At the ML-r²SCAN level, a solid solution of boron in molybdenum at a temperature of 800 K shows a Gibbs energy of GB segregation of -2.91 eV.